Calculated results with some random noise added

We ran approximate HSE on a P-on-C substitution adjacent to a Cl-on-C substitution in 4H-silicon carbide in P6₃mc (remark: Cl_C–P_C(+4) may not be converged) and found that its pair binding energy (positive if bound) for (Cl(C)-P(C))•••• formed from Cl(C)••• + P(C)• is -1.49 eV.
When an interstitial Cu atom adjacent to a Mg-on-Si substitution in alpha-quartz silica is calculated with approximate HSE (remark: Mg_Si–Cu_i(0) can rearrange into a lower defect; Mg_Si–Cu_i can rearrange into a lower defect), the pair binding energy (positive if bound) for (Mg(Si)-Cuᵢ)× formed from Mg(Si)′ + Cuᵢ• is 3.58 eV.
When C on O's site next to Cl on O's site in alpha-Al2O3 in R-3c is calculated with approximate HSE (remark: C_O–Cl_O(+4) may not be converged; the host may rearrange around C_O–Cl_O(+4)), the pair binding energy (positive if bound) for (C(O)-Cl(O))•••• formed from C(O)••• + Cl(O)• is -0.87 eV.
When a P-on-In antisite defect adjacent to a Mg-on-In substitution in zinc-blende indium phosphide in F4̄3m is calculated with approximate HSE, the pair binding energy (positive if bound) for (Mg(In)-P(In))′ formed from Mg(In)′ + P(In)× is 0.05 eV.
When V(As)-mediated P(As) diffusion in boron arsenide in F4̄3m (zinc-blende, singly positive) is calculated with approximate r²SCAN (remark: r2SCAN's barrier changed by +0.53 eV from the smaller supercell to the larger, so it may not be converged in the cell's size; The final single points moved r2SCAN's barrier by -0.16 eV, so it depends on the k-points, or on which electronic state a run finds; In r2SCAN the search met a form with two or more host atoms on other elements' sites, 4.3 eV under the path's top; In r2SCAN a state with 2 unpaired electrons is lower at the lowest form or the saddle, and no path was calculated in it), the Em (3D) is 6.45 eV.
We ran approximate HSE on a Ta-on-Hf substitution adjacent to a C-on-O substitution in m-hafnia and found that its E(−/2+) - E_VBM is 2.88 eV.
When an interstitial H atom adjacent to a Ge-on-Ga substitution in wurtzite gallium nitride is calculated with approximate HSE, the E(0/2+) - E_VBM is 2.21 eV.
When an O-site vacancy adjacent to a N-on-O substitution in bixbyite scandia is calculated with approximate HSE, the pair binding energy (positive if bound) for (N(O)-V(O))′ formed from N(O)′ + V(O)× is 0.29 eV.